These calculated values have been blurred a little, so none is exact.

According to approximate HSE06, the metastable (+1/0) defect level above the top of the valence band for Ge on Al's site next to O on N's site in wurtzite AlN (P63mc) equals about 2.90 eV.
In approximate HSE06+SOC, the conduction band lineup (second layer measured from the first layer) associated with InAs0.75P0.25/In0.9375Al0.0625P on In0.625Al0.375As(110) is 0.51 eV.
Approximate HSE06 pairing energy for (N$_{\mathrm{O}}$–P$_{\mathrm{Ge}}$)$^{+2}$ formed from N$_{\mathrm{O}}^{+1}$ + P$_{\mathrm{Ge}}^{+1}$ (energy cost of separating the pair) for N on O's site next to P on Ge's site in α-quartz GeO2 (P3121): -1.25 eV.
Entry for Fe diffusing interstitially in Si (charge state +1, unpaired electrons: 3) (remark: The lowest form's or the saddle's largest moves, in the smaller cell and then in HSE06, add up to over 0.8 Å, so HSE06's value is less sure): approximate HSE06 energy barrier for three-dimensional migration = about 0.23 eV.
We consider the Hf$_{\mathrm{Al}}$–La$_{\mathrm{Al}}$ complex in α-Al$_{2}$O$_{3}$ (R$\bar{3}$c, no. 167) (remark: Hf_Al–La_Al(+3) may not be converged), for which the approximate PBE0 pairing energy for (Hf$_{\mathrm{Al}}$–La$_{\mathrm{Al}}$)$^{+3}$ formed from Hf$_{\mathrm{Al}}^{+1}$ + La$_{\mathrm{Al}}^{+2}$ (energy cost of separating the pair) is about -0.2 eV.
The most negative segregation energy for Cd in Mo at 500 K, according to approximate r2SCAN, is about -1.01 eV.
